Estimates, from a fitted model

# ML-estimated refractive index
K6MgS4O16 1.51
ZnCo3Cl8 1.83
tetragonal barium arsenide (#137) 3.38
Ca2ZnFeC4S12 2.16
tetragonal Nb0.56Ta0.44BO4 (#141) 2.25
Ag2Ca2S3O12 1.63
Tc2GaSmO10 1.99
Ca0.6Ba0.4TiGeO5 2.03
RbGe3BO8 1.68
La3Sc5O12 2.08
monoclinic SePb0.75Sr0.25O4 (#14) 1.90
V3Sb4RhO16 2.25
tetragonal rubidium tetrabromopalladate (#130) 1.74
monoclinic Na2H2SeO5 (#4) 1.50
Ca2O7 1.62
LiH4CeN3 2.05